compound; space group; system; theory; remark; result
interface of silver niobate with Ca0.5Ba0.5TiO3, (001) orientation, at the in-plane lattice constant of NdScO3; -; -; an ML model of a dielectric-dependent hybrid+SOC; this method failed a lab check; valence-band offset (AgNbO3 minus Ba0.5Ca0.5TiO3) 0.56 eV
Al5BN4; #156; -; ML-DFT-r2SCAN; -; estimated energy band gap 0.00 eV
Al4HgP4Se; #160; -; ML-r²SCAN+rVV10; -; average LTC at 300 K excluding isotope scattering, from r2SCAN Boltzmann transport calculations 6.9 W/(m K)
ZrInFeTe; P-1; -; ML-r²SCAN+rVV10; -; plasma energy ħω_p 1.88 eV
lutetium yttrium telluride Lu6Y4Te15; #2; -; ML-DFT-r2SCAN; -; electron effective mass 0.56 m_0
interface of Pb0.5Ba0.5HfO3 with potassium niobate, (001) orientation, at the in-plane lattice constant of KNbO3; -; -; an ML model of a dielectric-dependent hybrid+SOC; this method failed a lab check; valence-band offset (Ba0.5Pb0.5HfO3 minus KNbO3) 0.57 eV
Ba2GeO2S2; P21/m; -; ML-DFT-r2SCAN; -; effective hole mass 1.45 m_0
CdGe2O5; P-1; (110) surface, from the bulk band edges; ML-DFT-HSE06; -; IP 8.27 eV
CNb3Se3; #11; -; ML-DFT-r2SCAN; -; modulus of rigidity (G) 63 GPa
amorphous 53.7HfO2·41.1SiO2·5.3La2O3; -; -; ML-r²SCAN+rVV10; a learned potential made the glass; Young's modulus E 100 GPa
V2C; Pbcn; -; ML-DFT-r2SCAN; -; room-temperature resistivity 51 uOhm cm
magnesium sulfide (100)/silver indium sulfide (110) junction; -; -; ML-r²SCAN+rVV10 with HSE06 band edges; -; valence-band offset (MgS minus AgInS2) -0.66 eV